Within ML-r2SCAN+rVV10, the AlGeS3 (2-1-15) surface (space group P-31m) (from the bulk band edges) is found to have an E_vac − E_VBM of 6.48 eV.
monolayer TiS3 on ZrSiSe was studied in ML-r2SCAN+rVV10, where its unrelaxed W_sep equals 0.31 J m-2.